Estimates, from a fitted model

# ML-estimated enthalpy of formation from the elements [eV/at.]
GdCo0.99Ni0.01O2.968: -2.59
KAlH2CO5: -2.06
Er3Fe5O12: -2.60
Ho3AsO3: -3.24
K2Se4FeSi: -0.96
LiGa2Sn3I: -0.33
CsTeCl5: -1.20
KNbN2: -0.91
GdRhO3 (Pnma): -2.45
Cr2TlAg3S5: -0.54
TlAuCl6 (P4_12_12, No. 92): -0.55
Br3CuK: -1.12
Ce2Mg0.2Mn0.8N3 (Immm): -1.61
NiI: -0.23
TcH4: 0.11
Tl2TeS4: -0.18
Ni2VHO5: -1.69
Gd3SbO7: -3.24
Dy2CdPd2Se6S2: -1.04
TeRu: -0.25
SbPt2: -0.36
Ba3ReH13: -0.42
Gd3Si4: -0.77
ZnW6O13: -1.97
PrH3 (praseodymium(III) hydride): -0.60
Mn2S3 (dimanganese trisulfide): -0.80
Pb2FeI7: -0.49
Ba4Er2GaBr3Cl14: -2.54
Na8SiS6 (Pmn21): -1.29
AuSi2: -0.03
Sb0.81Bi0.19SBr: -0.50
CeHO: -2.44